BeV2O6 (space group P-1), Be migration by the vacancy mechanism, charge: 3, path: the easiest by ML-r²SCAN+U on a learned potential's paths -> diffusion energy barrier 1.52 eV
CrMnAu2 (space group I-4m2, no. 119), Au(i) diffusion, path: the easiest by ML-r²SCAN on a learned potential's paths -> diffusion energy barrier 0.23 eV
Ba2MgCrO6 (space group Fm-3m), Ba migration by the vacancy mechanism, charge: 2, path: the easiest by ML-r²SCAN+U on a learned potential's paths -> diffusion energy barrier 3.82 eV
Ba3GeO (space group Pm-3m, no. 221), migration of the O vacancy, ion charge: -2, path: the easiest by ML-r²SCAN on a learned potential's paths -> diffusion energy barrier 2.84 eV
MnFe2F8 (space group I-42m), F migration by the vacancy mechanism, charge: 1, path: the easiest by ML-HSE06 on a learned potential's paths -> diffusion energy barrier 0.22 eV
TlSn2Cl5 (space group I4/mcm, no. 140), migration of the Sn vacancy, ion charge: 1, path: the easiest by ML-r²SCAN+rVV10 on a learned potential's paths -> diffusion energy barrier 0.93 eV
magnesium metastannate (space group R-3, no. 148), migration of the Mg vacancy, ion charge: 2, path: the easiest by ML-r²SCAN on a learned potential's paths -> diffusion energy barrier 1.99 eV
HgZn7Se8 (space group F-43m, no. 216), Se(i) diffusion, path: the easiest by ML-HSE06 on a learned potential's paths -> diffusion energy barrier 0.35 eV
strontium yttrium oxide (space group Cmcm, no. 63), migration of the Sr vacancy, ion charge: 2, path: the easiest by ML-r²SCAN on a learned potential's paths -> diffusion energy barrier 1.22 eV
Zn6Cu15Si2Sn (space group P-4m2, no. 115), Si(i) diffusion, path: the easiest by ML-r²SCAN on a learned potential's paths -> diffusion energy barrier 0.48 eV
Ca2HfN2 (space group P-3m1, no. 164), migration of the N vacancy, path: the easiest by ML-r²SCAN on a learned potential's paths -> diffusion energy barrier 2.23 eV
TaN (space group P63/mmc), N migration by the vacancy mechanism, path: the easiest by ML-r²SCAN on a learned potential's paths -> diffusion energy barrier 3.83 eV
caesium zirconate (space group Cmme, no. 67), Cs(i) diffusion, ion charge: 2, path: the easiest by ML-HSE06 on a learned potential's paths -> diffusion energy barrier 0.07 eV
Ba3Mg2Te2S3 (space group P1), Ba migration by the vacancy mechanism, charge: 2, path: the easiest by ML-r²SCAN+rVV10 on a learned potential's paths -> diffusion energy barrier 1.05 eV
CH8N3O4PS (space group C2/c, no. 15), migration of the O vacancy, ion charge: -2, path: the easiest by ML-r²SCAN on a learned potential's paths -> diffusion energy barrier 1.02 eV
MgAl2SiAs4 (space group I-42m), Al migration by the vacancy mechanism, charge: 3, path: the easiest by ML-r²SCAN+rVV10 on a learned potential's paths -> diffusion energy barrier 1.48 eV